crystal; method; remark; W_sep [J m⁻²]
2L-LiNH3Cl; ML-r2SCAN+rVV10; this method failed a lab check; 0.358